A fitted model's guesses for real and hypothetical materials:

With ML-r²SCAN, we obtain for melt-quenched amorphous Ga0.86Mg0.14O0.87N0.373 (remark: a learned potential made the glass) an estimated bandgap energy with band tails included of 2.40 eV. Calculations on melt-quenched amorphous Si0.94Al0.06O1.743N0.152 with ML-HSE (remark: a learned potential made the glass) yield an estimated bandgap energy with band tails included of 5.44 eV. With ML-HSE, we obtain for melt-quenched amorphous Si11As21S68 (remark: a learned potential made the glass) an estimated energy gap excluding band tails of 3.08 eV. With ML-r²SCAN, we obtain for melt-quenched amorphous (SiO2)0.704(Y2O3)0.16(La2O3)0.074(TiO2)0.062 (remark: a learned potential made the glass) an estimated bandgap energy with band tails included of 3.76 eV. Calculations on amorphous Ta51Ti43Si6 oxide with ML-HSE (remark: a learned potential made the glass) yield an estimated bandgap energy with band tails included of 4.20 eV. With ML-r²SCAN, we obtain for amorphous Si57Y28Al15 oxynitride with 9% N (remark: a learned potential made the glass) an estimated bandgap energy with band tails included of 4.07 eV. Calculations on melt-quenched amorphous Si6Te72Se22 with ML-r²SCAN+D3 (remark: a learned potential made the glass) yield an estimated energy gap excluding band tails of 0.98 eV. With ML-HSE, we obtain for melt-quenched amorphous (MgO)0.484(SiO2)0.4(Ta2O5)0.053(TiO2)0.063 (remark: a learned potential made the glass) an estimated bandgap energy with band tails included of 4.81 eV. Calculations on melt-quenched amorphous Ge24Sb11Te30S35 with ML-HSE (remark: a learned potential made the glass) yield an estimated energy gap excluding band tails of 1.79 eV. With ML-r²SCAN, we obtain for amorphous Si65La28Ta7 oxide (remark: a learned potential made the glass) an estimated bandgap energy with band tails included of 4.38 eV. Calculations on melt-quenched amorphous Ge91As2Sb7 with ML-HSE (remark: a learned potential made the glass) yield an estimated energy gap excluding band tails of 1.49 eV. With ML-HSE, we obtain for melt-quenched amorphous (Al2O3)0.667(SrO)0.333 (remark: a learned potential made the glass) an estimated bandgap energy with band tails included of 5.03 eV. With ML-HSE, we obtain for amorphous Si33Ge3Te25Se39 (remark: a learned potential made the glass) an estimated energy gap excluding band tails of 2.30 eV. Calculations on amorphous Sb20Si6Te74 with ML-HSE (remark: a learned potential made the glass) yield an estimated energy gap excluding band tails of 1.20 eV. With ML-HSE, we obtain for melt-quenched amorphous Ge4As10Te64Se22 (remark: a learned potential made the glass) an estimated energy gap excluding band tails of 1.35 eV. With ML-HSE, we obtain for melt-quenched amorphous Ti0.56Si0.44O1.31N0.46 (remark: a learned potential made the glass) an estimated bandgap energy with band tails included of 2.99 eV. With ML-r²SCAN+D3, we obtain for melt-quenched amorphous Ge20Si3S77 (remark: a learned potential made the glass) an estimated energy gap excluding band tails of 2.48 eV. With ML-r²SCAN, we obtain for amorphous Si96Mg4 oxynitride with 21% N (remark: a learned potential made the glass) an estimated bandgap energy with band tails included of 3.90 eV. Calculations on melt-quenched amorphous (La2O3)0.527(SiO2)0.473 with ML-HSE (remark: a learned potential made the glass) yield an estimated bandgap energy with band tails included of 5.35 eV. Calculations on amorphous La47Si40Ti13 oxide with ML-HSE (remark: a learned potential made the glass) yield an estimated bandgap energy with band tails included of 5.00 eV. Calculations on amorphous Si70Y30 oxynitride with 9% N with ML-r²SCAN (remark: a learned potential made the glass) yield an estimated bandgap energy with band tails included of 4.08 eV. With ML-HSE, we obtain for melt-quenched amorphous (MgO)0.645(Al2O3)0.23(Ta2O5)0.086(SiO2)0.039 (remark: a learned potential made the glass) an estimated bandgap energy with band tails included of 5.06 eV. Calculations on melt-quenched amorphous Ge29As5Se59S7 with ML-HSE (remark: a learned potential made the glass) yield an estimated energy gap excluding band tails of 2.31 eV. With ML-r²SCAN+D3, we obtain for melt-quenched amorphous Sb24Te67Se9 (remark: a learned potential made the glass) an estimated energy gap excluding band tails of 0.87 eV. With ML-HSE, we obtain for melt-quenched amorphous Si0.49Al0.33Sr0.18O1.464N0.127 (remark: a learned potential made the glass) an estimated bandgap energy with band tails included of 4.80 eV. Calculations on melt-quenched amorphous Ge31Si14Te55 with ML-r²SCAN+D3 (remark: a learned potential made the glass) yield an estimated energy gap excluding band tails of 1.06 eV. Calculations on amorphous As17Te83 with ML-HSE (remark: a learned potential made the glass) yield an estimated energy gap excluding band tails of 1.16 eV. Calculations on amorphous Ge19Te48Se33 with ML-HSE (remark: a learned potential made the glass) yield an estimated energy gap excluding band tails of 1.60 eV. With ML-HSE, we obtain for amorphous As19S81 (remark: a learned potential made the glass) an estimated energy gap excluding band tails of 2.94 eV. With ML-r²SCAN, we obtain for melt-quenched amorphous Si0.69Y0.2Sc0.11O1.274N0.381 (remark: a learned potential made the glass) an estimated bandgap energy with band tails included of 3.59 eV. With ML-HSE, we obtain for amorphous Ge28S11Se61 (remark: a learned potential made the glass) an estimated energy gap excluding band tails of 2.43 eV. Calculations on amorphous Ta46Te30Sn19Ti5 oxynitride with 17% N with ML-r²SCAN (remark: a learned potential made the glass) yield an estimated bandgap energy with band tails included of 2.49 eV.